Note: every value here is a machine-learned estimate of the named method's result; none was calculated or measured. Some random noise has been added.

For a pair made of interstitial B and interstitial Na in zinc-blende SiGe (alloy with ordered site occupancy), the ML-hybrid DFT (HSE06) E_b (neutral pair from neutral constituents, positive = bound) is about 1.3 eV.
If you need the binding energy (positive if they attract) (between neutral defects) for the hydrogen-fluorine pair (H<sub>Ge</sub>–F<sub>i</sub>) in zincblende SiGe (atomically ordered alloy), ML-hybrid DFT (HSE06) gives 2.3 eV.
For a cluster of two Se substituted next to a vacancy in silicon with the H_i defect attached, we find the ML-hybrid DFT (HSE06) capture energy (drop in energy on adding one neutral interstitial to the neutral cluster) to be 2.15 eV.
Using ML-hybrid DFT (HSE06), we find that the incremental interstitial binding energy for the complex formed when the Ni_i defect joins the BiV complex in silicon (remark: all defects neutral) is about 2.74 eV.
Applied to a vacant site bordered by two Be in substitutional positions in diamond cubic Si (Fd-3m) after capturing an interstitial Ti atom, ML-hybrid DFT (HSE06) gives the sequential binding energy (energy with which the preformed neutral cluster holds one further neutral interstitial) as 2.2 eV.
Q: What is the ML-hybrid DFT (HSE06) trapping energy (energy released when the neutral cluster binds one more neutral interstitial) for the defect in Ge made by adding interstitial Ti to the dopant-decorated vacancy Sb3V? A: about 1.47 eV.
When a pair made of substitutional Ta and substitutional Sn in Si is treated with ML-hybrid DFT (HSE06), the pairing energy (> 0 is attractive) for neutral pair from neutral constituents is 1.0 eV.
Modelling a single Sb2V defect in diamond cubic Si (Fd-3m) after capturing interstitial Hf (remark: all defects neutral) with ML-hybrid DFT (HSE06), one finds that the incremental interstitial binding energy is 2.7 eV.
Entry for the (Ti<sub>i</sub> + Nb<sub>i</sub>) complex in germanium: ML-hybrid DFT (HSE06) pair binding energy (neutral defects, positive means attraction) = 1.5 eV.
In ML-hybrid DFT (HSE06), the binding energy of the complex for neutral pair from neutral constituents (> 0 is attractive) associated with Li on Si's site next to interstitial Ru in diamond cubic Si (Fd-3m) is 2.9 eV.
ML-hybrid DFT (HSE06) puts the binding energy (positive if they attract) (between neutral defects) for Ta on Si's site next to interstitial S in zinc-blende SiGe (F-43m, an ordered alloy) at 2.4 eV.
For the binding energy (isolated defects minus complex) for neutral defects of a complex of the chlorine interstitial and sulfur on a lattice site in diamond cubic silicon (Fd-3m, no. 227), ML-hybrid DFT (HSE06) yields 1.59 eV.
The ML-hybrid DFT (HSE06) functional places the interstitial trapping energy (energy before capture minus energy after, neutral charge states throughout) for the complex formed when one Ti atom in an interstitial position joins a dopant-vacancy complex of composition Ga4V in diamond cubic silicon at about 1.9 eV.
